Surrogate-model predictions for known or invented materials (not first-principles results):

With ML-r2SCAN+U, we obtain for Bi2NiInO6 (space group Pc) a hole eff. mass of 5.5 m0.
With ML-DFT-HSE06, we obtain for Sn3Lu2Cd6(Cd2) (space group C2/m) an estimated E_gap of 0.00 eV.
Calculations on ZnIN₂Cl (space group P3̄m1) with ML-rev-vdW-DF2 yield a formation energy of -0.31 eV per atom.
With ML-DFT-r2SCAN, we obtain for Cu4NiAsPd2 (space group Pm) an intraband plasma frequency of 4.68 eV.
With ML-r2SCAN with HSE06's shift, we obtain for amorphous 28.6Al₂O₃·28.6La₂O₃·31.9ZrO₂·10.9Bi₂O₃ (remark: a learned potential made the glass; this method failed a lab check) an estimated Tauc band gap of 4.21 eV.
Calculations on a neutral In vacancy (V_{In}) in In₂SiSe (space group I4̄2d) (In-rich) with ML-r2SCAN+rVV10 yield an E_form of 2.42 eV.
With ML-r2SCAN+rVV10, we obtain for a neutral Sb vacancy (V_{Sb}) in SbSiSe₃ (space group R3̄) (Sb-rich) an E_form of 0.84 eV.
With ML-DFT-r2SCAN, we obtain for HoAuS2 (space group P3m1) an electronic part of the relative permittivity (εel) of 7.27.
Calculations on a-HfO₂ with a La₃Sc overlayer with ML-DFT-r2SCAN (remark: a learned potential made the glass; this method failed a lab check) yield a WF_eff of 3.30 eV.
Calculations on SiHg2SbOsSe5 (space group P21/m) with ML-r2SCANh yield an estimated E_gap of 0.67 eV.
Calculations on Li incorporated on the Be sublattice (Li_{Be}) in Be₂GeSiP₄ (space group I4̄) with ML-DD-RSH-CAM (remark: further charges may be stable) yield a (0/-) level relative to the valence band maximum of 0.04 eV.
Calculations on Fr2PoO3 (space group P-3) with ML-r2SCANh yield a static dielectric constant κ of 8.3.
Calculations on amorphous Al73B27 oxynitride with 30% N with ML-r2SCAN+rVV10 (remark: a learned potential made the glass) yield a density (d) of 2.86 g/cm³.
Calculations on P6/mmm YbSi2(11-20) on R-3m Ba3V2O8(01-12) with ML-r2SCAN+rVV10 (remark: this method failed a lab check) yield a separation work of 0.92 J m-2.
Calculations on the (0001) surface of Bi2CdTe4 (space group R-3m) with ML-r2SCAN+D4 yield an IP of 5.45 eV.
With ML-r2SCAN with HSE06 band edges, we obtain for an O vacancy (V_{O}) in B3 MgO (remark: further charges may be stable) a (0/-) level relative to the valence band maximum of 5.93 eV.